At the ML-r2SCAN+rVV10 with HSE06 band edges level, the point defect F_Te in trigonal Sr3CaTe4 [#164] (remark: further charges may be stable) shows a (-/0) level relative to the valence band maximum of 2.52 eV.